Estimated by a model fitted to DFT

| Compound | Space group | Case | Theory | Remark | Result |
|---|---|---|---|---|---|
| diamond-cubic Ge | Fd-3m | C_Ge-Sb_Ge pair | surrogate HSE06 | - | binding energy (positive if they attract) (C_Ge(0) + Sb_Ge(+1) → C_Ge–Sb_Ge(+1)) -0.05 eV |
| zinc-blende AlAs | F-43m | Hf_Al-N_i pair | estimated HSE06 | shallow levels aren't counted | transition level above valence band (+1/0) 0.34 eV |
| ZnSe | - | F_Se-V_Se pair with charge +3, zinc-blende | surrogate r2SCAN | - | rate-limiting migration barrier 1.49 eV |
| wurtzite AlN | P63mc | complex of a zirconium atom occupying an aluminum site and a chromium interstitial | ML-predicted HSE06 | - | association energy for Zr_Al(+1) + Cr_i(+1) → Zr_Al–Cr_i(+2) -0.2 eV |
| SnO | - | interstitial Bi in the +5 charge state, tetragonal | surrogate r2SCAN | - | migration barrier 1.49 eV |
| β-Ga2O3 | C2/m | lutetium substituting for gallium next to a vacancy on the gallium site | ML-HSE06 | - | binding energy (positive if they attract) (Fermi level at the host's own trapped hole's level) -0.11 eV |
| cubic BN | - | nearest-neighbor pair of substitutional Zn on the B sublattice and O in place of one N atom | ML-estimated HSE06 | - | binding energy (positive if they attract) (O_N(+1) + Zn_B(-1) → O_N–Zn_B(0)) 1.86 eV |
| diamond | - | nearest-neighbour configuration of the C vacancy and Ni occupying one C site | ML-HSE06 | shallow levels aren't counted | distance of the 0/-1 level below the conduction band 3.33 eV |
| monoclinic ZrO2 | P21/c | 1NN complex of O on the Zr sublattice with the N interstitial | surrogate HSE06 | shallow levels aren't counted | energy of the -2/-3 transition above the valence band top 3.56 eV |
| wurtzite ZnO | - | C_O-Sr_Zn complex | estimated HSE06 | shallow levels aren't counted | charge transition level (+1/0) below the conduction band minimum 1.17 eV |
| α-Al2O3 | - | Na at an interstitial site and Cl at an interstitial site on neighbouring sites | ML-estimated HSE06 | shallow levels aren't counted | 0/-2 thermodynamic level below the CBM 0.24 eV |
| baddeleyite-type HfO2 | - | C_i defect next to interstitial Be | surrogate HSE06 | shallow levels aren't counted | thermodynamic charge transition level (+6/+2) from the valence band 2.36 eV |